Estimates, from a fitted model

# ML-estimated band gap [eV]; ML-estimated shear modulus [GPa]; ML-estimated melting point T_m [K]; ML-estimated bulk modulus [gigapascals]
Rb<sub>0.95</sub>Cs<sub>0.05</sub>Cl 8.3, 7.5, 956, 16.5
Ag2 Li1 O4 V1 2.4, 18, 1067, 73
Na<sub>2</sub>Si<sub>2</sub>Ni<sub>0.15</sub>Hg<sub>2.85</sub>S<sub>8</sub> 2.6, 13, 935, 33.1
Pb<sub>0.95</sub>Cd<sub>0.05</sub>Te 0.34, 23, 1161, 40.9
cubic Zn<sub>0.7</sub>Mg<sub>0.3</sub>Ga<sub>2</sub>O<sub>4</sub> (Fd-3m, no. 227) 4.7, 80, 1969, 193
Si1 Te3 Tl2 0.8, 8, 752, 19.5
Ca3PF3 3.5, 43, 1721, 62
Ba8MnAl6Se15S3 2.6, 19, 1412, 40.8
Cs3Sb0.48Bi1.52Br9 2.5, 7.2, 961, 13.1
Cs<sub>2</sub>AgBi<sub>0.95</sub>Tb<sub>0.05</sub>I<sub>2</sub>Br<sub>4</sub> 2.2, 9, 822, 21.1
As<sub>0.95</sub>Pt<sub>0.05</sub> 0.64, 37, 865, 65
Ba2 Fe1 N6 Re1 1.1, 36, 1455, 86
As1 Hg1 K1 Se3 1.9, 10, 726, 19.5
Ho4Se3O4 1.9, 40, 1907, 95
CaSiGaN3 4.2, 90, 1852, 164
KYSe2 3.3, 25, 1719, 39.5
NaHgClO4 4.4, 13, 622, 31.0
As3 Ru2 0.68, 90, 1513, 163
Hg3O2ICl 2.3, 11, 772, 43.5
CsYb2ClS3 2.6, 21, 1522, 39.4
monoclinic Ti<sub>0.5</sub>Si<sub>0.5</sub>O<sub>2</sub> (C2/c, no. 15) 4.1, 90, 1663, 168
I1 O2 Sb1 Sr1 3.2, 20, 1203, 39.5
ScSbO4 4.3, 100, 2121, 201
Al3 As2 K1 S10 2.6, 12, 905, 19.8